Please note that all values here are machine-learned estimates of the indicated method's results, not actual calculations or measurements. Some random noise has been added.

For the Ir(111)/Al-ended Ti₃AlC₂(0001) (312 MAX type) boundary decorated with Al impurities at 1.2e15 cm⁻² (remark: not checked against measurements), the ML-estimated r2SCAN separation energy per unit area (after relaxation, impurity kept on the side that minimizes the energy) is 2.5 J/m2.
In the case of NiAl(110)/LaScO₃(100) (orthorhombic perovskite type) with 10.9 atoms/nm² of F between film and substrate (remark: not checked against measurements), the relaxed work of separation from ML-estimated r2SCAN is 1.5 J/m2.
What does ML-estimated r2SCAN give for the separation energy per unit area (after relaxation, impurity kept on the side that minimizes the energy) of HfO₂(001) (tetragonal zirconia structure) coated with TiAl(101), with 7.9 atoms of Ti per square nanometre at the boundary (remark: not checked against measurements)? 2.4 J/m2.
For the Li_i defect placed at the Ga₀.₉Al₀.₁O₁.₅-on-Si(001) interface (remark: an idealized interface; a learned potential made the glass), we find the ML-estimated r2SCAN segregation energy (final minus initial energy as the dopant leaves the semiconductor interior for the best interface site) to be -2.59 eV.
The ML-estimated HSE06 result for the binding energy (positive if they attract) (between neutral defects) of the complex formed by interstitial Zr and Be incorporated on the Zn sublattice in B4 ZnO is 0.3 eV.
The ML-estimated r2SCAN prediction for the segregation energy (minimum dopant energy over interface sites minus its energy within the semiconductor) of B substituting for Si placed at the Y₅Ge₃ (Mn5Si3 type)-on-Si(111) interface (remark: an idealized interface) is about -0.48 eV.
